These calculated values have been blurred a little, so none is exact

approximate HSE gives a Hf–vacancy defect pair (Hf_Zr–Vac_Zr) in monoclinic zirconia (space group P2₁/c) (remark: Hf_Zr–v_Zr can rearrange into a lower defect; v_Zr can rearrange into a lower defect) a binding energy E_b for (Hf_Zr–Vac_Zr)′′′′ from Hf_Zr× + Vac_Zr′′′′ (energy released on pairing) of 0.28 eV.
approximate HSE predicts that Sc on Si's site next to Si on C's site in 4H-SiC (space group P63mc) has a binding energy E_b for (Sc_Si–Si_C)••• from Sc_Si× + Si_C• + 2 h⁺ (energy released on pairing) of 3.21 eV.